Values estimated by a neural network for known or invented materials (not simulated directly):

Crystal & Symmetry & Functional & Average electron effective mass [m_e] \\
\hline
AcHS & P6₃/mmc, hexagonal & ML-r2SCAN & 0.4 \\
francisite-type BiCu₃O₂(SeO₃)₂I & - & ML-r2SCAN+rVV10 & 1.7 \\
orthorhombic benzene (C₆H₆) & - & ML-r2SCAN+rVV10 & 2.0 \\
C3H8N10O4 & P-1 & ML-r2SCAN+rVV10 & 13 \\
K₂LiGa₃F₁₂ & R3̄m, rhombohedral & ML-r2SCAN & 0.6 \\
Li₃Ac₂Sb₃SeO₁₅ & P1̄, triclinic & ML-r2SCAN & 0.6 \\
CoSbO5 & C2/c & ML-r2SCAN+U & 6 \\
ScGaBr4 & C2/m & ML-r2SCAN+rVV10 & 1.6 \\
Ca₅SnTe₁₈Au₃Br₁₈ & P1̄, triclinic & ML-r2SCAN+rVV10 & 5 \\
RbInCaBr6 & P312 & ML-r2SCAN+rVV10 & 0.8 \\
Sb₃Mn₄O₁₂(NO₃) & P312, trigonal & ML-r2SCAN+U+rVV10 & 3 \\
BaSr₂Sn₃Mo₃O₁₈ & P1̄, triclinic & ML-r2SCAN & 5 \\